Machine-learning estimates, not calculations

According to surrogate r²SCAN+rVV10, LaCuOSe(101) [P4/nmm]/Y6WO12(11-20) [R-3] has a work of separation of 1.03 J/m².